Values estimated by a neural network for materials that may not exist:

Within ML-HSE06 hybrid DFT, CaBiO(CO3)F [Pca21, #29] is found to have a predicted band gap of 4.3 eV.